Surrogate-model predictions

crystal  method  remark  result
AlSb(110) grown on ZrSe3(001)  ML-estimated r2SCAN+rVV10  -  separation work 0.29 J/m²
NbSb2(10-1) grown on MoSe2(0001)  ML-estimated r2SCAN+rVV10  this method failed a lab check: work of separation  separation work 0.32 J/m²
SnS(100) grown on Ag2BaGeS4(100)  ML-estimated r2SCAN+rVV10  -  separation work 0.29 J/m²
Ba3SnO(110) grown on Cu(110)  ML-estimated r2SCAN+rVV10  -  separation work 1.31 J/m²
Ru(0001) grown on YScO3(110)  ML-estimated r2SCAN+rVV10  this method failed a lab check: work of separation  separation work 1.54 J/m²
Pb(111) grown on SnF3(111)  ML-estimated r2SCAN+rVV10  this method failed a lab check: work of separation  separation work 0.34 J/m²
TaN(11-20) [P-62m] grown on TbTe(100)  ML-estimated r2SCAN+rVV10  -  separation work 1.58 J/m²
I4/mcm Ta5Si3(110) on Fm-3m PbSe(110)  ML-estimated r2SCAN+rVV10  this method failed a lab check: work of separation  separation work 2.36 J/m²
Cu3Ge(001) grown on SrZn2P2(10-11)  ML-estimated r2SCAN+rVV10  this method failed a lab check: work of separation  separation work 1.17 J/m²
Nb3Ge(110) grown on Ge(110)  ML-estimated r2SCAN+rVV10  this method failed a lab check: work of separation  separation work 3.75 J/m²
BaSiF6(11-20) grown on Te(10-10)  ML-estimated r2SCAN+rVV10  -  separation work 0.19 J/m²
Sr(0001) grown on Ag2BaS2(0001)  ML-estimated r2SCAN+rVV10  this method failed a lab check: work of separation  separation work 1.26 J/m²
TiAl3(001) grown on Ge(110)  ML-estimated r2SCAN+rVV10  this method failed a lab check: work of separation  separation work 2.67 J/m²
P213 CoSi(111) on P63/mmc Cd(10-10)  ML-estimated r2SCAN+rVV10  -  separation work 2.4 J/m²
P6222 TaGe2(10-10) on Cc Cu2GeSe3(010)  ML-estimated r2SCAN+rVV10  this method failed a lab check: work of separation  separation work 1.65 J/m²
RuB2(100) grown on Sb2TeSe2(0001)  ML-estimated r2SCAN+rVV10  this method failed a lab check: work of separation  separation work 0.79 J/m²
NbSe2(0001) grown on Mo3Si(100)  ML-estimated r2SCAN+rVV10  -  separation work 2.18 J/m²
La(001) on SrMoO3(110) (cubic perovskite structure)  ML-estimated r2SCAN+rVV10  this method has passed no lab check, and failed one on pairs that react  ideal work of separation (W_sep) 2.32 J/m²
Na2HgO2(110) grown on GeS(100)  ML-estimated r2SCAN+rVV10  -  separation work 0.45 J/m²
P63/mcm Zr5Si3(10-11) on P63/mmc GaS(0001)  ML-estimated r2SCAN+rVV10  this method failed a lab check: work of separation  separation work 1.33 J/m²
W(110)/TiAl-ended Ti3AlC(001) (antiperovskite structure) interface  ML-estimated r2SCAN+rVV10  this method has passed no lab check, and failed one on pairs that react  ideal work of separation (W_sep) 4.16 J/m²
ScAl3(111) grown on TaIr3(111)  ML-estimated r2SCAN+rVV10  -  separation work 4.96 J/m²
P-3m1 AgScSe2(0001) on Pc Ag2ZnSiS4(010)  ML-estimated r2SCAN+rVV10  -  separation work 0.87 J/m²
NdPt2(100) grown on AlInP2(001) [zincblende (100)]  ML-estimated r2SCAN+rVV10  this method failed a lab check: work of separation  separation work 2.58 J/m²